# Machine-learning estimates for real and hypothetical materials

crystal & space group & case & functional & remark & result \\
\hline
Ca2TaAg7 & P-4m2 & - & ML-r2SCAN meta-GGA & - & plasma energy 3.6 eV \\
K2GeTe3 & Cmcm & - & ML-HSE06 hybrid DFT & - & estimated band gap E_g 0.8 eV \\
La-terminated La2SiO5(010) covered by Au(111) & - & - & ML-r2SCAN+rVV10 with HSE06 band edges & - & φ_Bn 3.4 eV \\
non-crystalline 58.5La2O3-30.5HfO2-11B2O3 (mol%) & - & - & ML-r2SCAN meta-GGA & a learned potential made the glass & static dielectric constant 23 \\
GdAlO3 & P6_3/mmc & - & ML-r2SCAN meta-GGA & without LO-TO splitting & top zone-centre optical mode 803 cm-1 \\
I-42d CdSnAs2(110) covered by R-3c Fe2O3(01-12), lattice match 3 & - & - & ML-r2SCAN+rVV10 with HSE06 band edges & - & valence band step from CdSnAs2 to Fe2O3 -1.8 eV \\
RbYMnSe3 & Cmcm & (010) slab & ML-r2SCAN meta-GGA & - & E_surf 0.3 J/m2 \\
bismuth in ruthenium at 600 K & - & - & ML-r2SCAN meta-GGA & - & ΔG_seg (bulk → GB) -1.0 eV \\